Machine-learning estimates for known or invented materials (not first-principles results):

We ran ML-HSE on the V_Mg defect in Mg3Te2S in #9 (remark: further charges may be stable) and found that its (0/-) defect level above the top of the valence band is 1.19 eV.
We ran ML-HSE on In on Y's site in Y2O3 in P-3m1 (remark: further charges may be stable) and found that its (0/-) defect level above the top of the valence band is 4.59 eV.
We ran ML-DD-RSH-CAM on the Mn_Zn defect in Zn2Sn2SbAs3 in #2 (remark: further charges may be stable) and found that its (0/-) defect level above the top of the valence band is 0.56 eV.
When As on N's site in C7H5N4Tl in C2/c is calculated with ML-HSE (remark: further charges may be stable), the (0/-) defect level above the top of the valence band is 3.24 eV.
We ran ML-r²SCAN with HSE06 band edges on W on Ta's site in Sr4Ta2O9 in P63/m (remark: further charges may be stable) and found that its (0/-) defect level above the top of the valence band is 4.73 eV.
We ran ML-r²SCAN with HSE06 band edges on the V_Ga defect in Ca2Ga2Sn2O9 in #60 (remark: further charges may be stable) and found that its (0/-) defect level above the top of the valence band is 2.07 eV.
We ran ML-HSE on the V_Ca defect in Ca3CdTe4 in #115 (remark: further charges may be stable) and found that its (0/-) defect level above the top of the valence band is 1.08 eV.
We ran ML-HSE on the N_O defect in Ge16H12K2O6 in #14 (remark: further charges may be stable) and found that its (0/-) defect level above the top of the valence band is 0.55 eV.
When the Co_W defect in gamma-bismuth tungstate is calculated with ML-r²SCAN with HSE06 band edges (remark: further charges may be stable), the (0/-) defect level above the top of the valence band is 0.78 eV.
When Cr on Sr's site in SrCa(CO3)2 in Pmc21 is calculated with ML-DD-RSH-CAM (remark: further charges may be stable), the (0/-) defect level above the top of the valence band is 7.09 eV.
When the Co_Ta defect in SrCaTaCoO6 in #23 is calculated with ML-r²SCAN with HSE06 band edges (remark: further charges may be stable), the (0/-) defect level above the top of the valence band is 1.12 eV.
When the V_Zr defect in ordered Zr0.5Hf0.5O2 in #13 is calculated with ML-HSE (remark: further charges may be stable), the (0/-) defect level above the top of the valence band is 1.63 eV.